Estimates, from a fitted model

For each compound: ML-estimated band gap energy [electronvolts]; ML-estimated Debye temperature [K]; ML-estimated electronic dielectric constant; ML-estimated thermal conductivity κ [W/m·K]; ML-estimated formation enthalpy [eV/atom]
trigonal ZnMgBaN2 (P-3m1), 2.03 374 6.0 2.68 -0.65
SrKCO3Cl, 6.19 319 2.57 1.65 -2.41
Cs3Bi1.6Sb0.4Cl9, 2.95 144 3.54 0.297 -1.61
YbAs2SbO8, 3.33 354 3.33 3.42 -2.03
La2S2O5, 4.65 365 3.88 2.87 -2.77
RbZnSbSe3, 1.75 160 6.1 0.66 -0.77
Al0.2Ga0.8BPbO4, 3.65 369 4.09 2.00 -2.20
KH3S2O6, 6.60 278 2.46 1.43 -1.33
SrPH3O5, 7.21 401 2.53 1.27 -2.19
CuPrAsSe4, 1.28 209 9.6 0.80 -0.90
HgNa4O4, 2.43 303 3.10 2.21 -1.20
Yb2S0.75Se2.25, 1.61 213 7.6 1.53 -1.96
Zn3Sb2Br2, 1.67 188 7.3 1.35 -0.54
In2Se2.6Te0.4, 1.56 165 6.4 0.95 -0.60
tetragonal VH6NO4 (I-42d), 3.74 378 2.96 1.62 -1.15
Sr1.97Ca0.03BaMoO6, 2.89 345 4.20 1.44 -2.85
Be0.83Sr0.17Se, 3.46 343 5.3 4.77 -1.13
K2As8Se3, 1.60 176 8.0 1.21 -0.36
Sn2SCl2, 2.27 185 6.9 0.76 -0.86
GaNb4S7.36Se0.64, 0.13 323 12.7 2.00 -1.14
ordered BaMnTe0.25Se1.75, 1.83 201 5.9 0.96 -1.57
Si0.9P0.1, 1.10 566 12.0 19.2 -0.09
Al0.45Cd0.55Te0.4P0.6, 1.95 254 8.1 3.52 -0.52
Ta3KSe2O12, 3.98 313 3.84 2.12 -2.29
Ba0.99Hg0.01Se, 3.51 202 4.74 4.05 -2.30
GeS0.12Te0.88, 0.67 213 34.8 1.15 -0.22
AgIn0.77Ga0.23S2, 2.05 217 5.9 0.86 -0.55
NaBi3Br0.1Cl1.9O4, 3.06 214 4.73 0.95 -1.46
Cs2SnI4.49Br1.51, 1.43 102 4.34 0.380 -1.16
MgScPO, 1.93 558 7.0 5.5 -2.34
Al0.15In0.85P3, 1.12 308 11.9 2.97 -0.21
Zr0.88Ti0.12S3, 1.78 302 7.0 3.83 -1.55